ML estimates (not calculations).

compound; functional; remark; effective work function of the metal on the dielectric [eV]
crystalline CoC on amorphous ZrO2 with 7 O/nm² between them; ML-r²SCAN; "a learned potential made the glass; this method failed a lab check"; 4.58
a-HfO₂ with a Nb₃Re metal gate; ML-r²SCAN; "a learned potential made the glass; this method failed a lab check"; 3.75
a-HfO₂ with a crystalline TiVN₂ metal gate; ML-r²SCAN; "a learned potential made the glass; this method failed a lab check"; 3.88
AuSi3 on amorphous Al2O3 with 4.5 O/nm² between them; ML-r²SCAN; "a learned potential made the glass; this method failed a lab check"; 4.20
a-ZrO₂ with a crystalline V₃AlN₄ metal gate; ML-r²SCAN; "a learned potential made the glass; this method failed a lab check"; 3.71
Ta3Ru on amorphous ZrO2; ML-r²SCAN; "a learned potential made the glass; this method failed a lab check"; 3.96
a-ZrO₂ with a LaAu₃ metal gate; ML-r²SCAN; "a learned potential made the glass; this method failed a lab check"; 3.80
a-HfO₂ with an Au₃Pd metal gate; ML-r²SCAN; "a learned potential made the glass; this method failed a lab check"; 4.98